Rough figures, taken from calculations and perturbed at random.

For the (-/2-) double acceptor level below the conduction band of Ta$_{Hf}$-Sc$_{Hf}$ in polar orthorhombic HfO$_{2}$ (Pca2$_{1}$), approximate DFT-HSE06 yields about 0.9 eV.
System: Hf on Zr's site next to Ta on Zr's site in monoclinic ZrO2 (P21/c); functional: approximate DFT-r2SCAN; binding energy (Hf$_{Zr}^{0}$ + Ta$_{Zr}^{0}$ → (Hf$_{Zr}$–Ta$_{Zr}$)$^{0}$, positive = bound): 0.26 eV.
For a system consisting of Mg$_{Ga}$-Ge$_{Ga}$ in GaN, the approximate DFT-HSE06 binding energy (neutral defects, positive = bound) is about 3.19 eV.
Within the approximate DFT-r2SCAN approximation, the energy difference ΔE (In site in the 2nd In$_{0.25}$Ga$_{0.75}$N atomic plane minus main interfacial site) for Zn_Ga or Zn_In at the In$_{0.25}$Ga$_{0.75}$N/GaN(0001) interface (sheet concentration of 2.85×10¹⁴ atoms/cm²) takes the value about 0.1 eV.
For B in place of Ga at the interface of InAs on GaSb(001) (0.66×10¹⁴ per cm²), the change in band lineup (InAs minus GaSb) at the approximate DFT-r2SCAN level of theory is about 0.01 eV.
Within the approximate DFT-HSE06 approximation, the binding energy (Sc$_{Hf}^{+}$ + Y$_{Zr}^{+}$ → (Sc$_{Hf}$–Y$_{Zr}$)$^{2+}$, positive = bound) for Y$_{Zr}$-Sc$_{Hf}$ in ordered Hf$_{0.5}$Zr$_{0.5}$O$_{2}$ (Pc, ordered arrangement of the alloy atoms) (remark: the host may rearrange around Sc_Hf–Y_Zr(+2); the host may rearrange around Sc_Hf(+1); the host may rearrange around Y_Zr(+1)) takes the value 0.6 eV.
The approximate r²SCAN with HSE06 band edges value of the Φ$_{Bn}$ for VNi2Ga on ZnSe(001) (remark: this method failed its lab check) is about 1.06 eV.
Within the approximate HSE06 with spin–orbit coupling approximation, the n-SBH change for the Ga-on-Si substitution with 7 Ti and 1 Si neighbours in the film of the a-Ti$_{0.50}$Si$_{0.50}$-on-Si contact (site 5, sample 9) takes the value 0.2 eV.
For a system consisting of Zr$_{Si}$-As$_{Si}$ in quartz (SiO$_{2}$) (P3$_{2}$21) (remark: the host may rearrange around As_Si–Zr_Si(-1)), the approximate DFT-HSE06 binding energy (As$_{Si}^{-}$ + Zr$_{Si}^{0}$ → (As$_{Si}$–Zr$_{Si}$)$^{-}$, positive = bound) is about 0.86 eV.
What does approximate DFT-r2SCAN give for the shift in band alignment of Si$_{0.75}$Ge$_{0.25}$ with respect to silicon of the Si$_{0.75}$Ge$_{0.25}$/Si(001) heterojunction with N on an interfacial Ge or Si site (sheet concentration of 1.69×10¹⁴ atoms/cm²) (remark: another sort of site lies lower; the alloy is an ordered stand-in; a nearly equal site gives another shift)? 0.06 eV.
The table lists the approximate DFT-r2SCAN metastable (5+/4+) transition level above the valence band for Zr$_{In}$-N$_{O}$ in cubic In$_{2}$O$_{3}$ (remark: N_O–Zr_In(+5) may not be converged) as 0.32 eV.
Using approximate DFT-HSE06, we find that the binding energy (neutral defects, positive = bound) for F$_{O}$-Al$_{Si}$ in alpha-quartz SiO$_{2}$ (remark: the host may rearrange around F_O(0)) is 5.80 eV.
The table lists the approximate HSE06 (Ansatz, unrelaxed) n-SBH change for the Ge-site As impurity in the a-Ti$_{0.33}$(Si,Ge)0.67 contact layer on Si$_{0.5}$Ge$_{0.5}$ (sample 3, site 3, coordination shell: 4 Ti, 2 Si) as about -0.10 eV.
Going by approximate DFT-r2SCAN, the lowest energy found at a separation of 4.2 Å relative to the nearest-neighbor pair (charge state +2) for F$_{O}$-F$_{O}$ in cubic Sc$_{2}$O$_{3}$ (Ia-3) should be about 0.29 eV.
[approximate DFT-HSE06] The metastable (5+/4+) transition level below the conduction band for Hf$_{Ga}$-C$_{O}$ in β-Ga$_{2}$O$_{3}$ (C2/m) (remark: C_O–Hf_Ga(+5) may not be converged; the host may rearrange around C_O–Hf_Ga(+5)) is 2.4 eV.
The approximate DFT-r2SCAN binding energy (Hf$_{Si}^{0}$ + O$_{i}^{-}$ → (Hf$_{Si}$–O$_{i}$)$^{-}$, positive = bound) for O$_{i}$-Hf$_{Si}$ in alpha-quartz SiO$_{2}$ is about 0.84 eV.
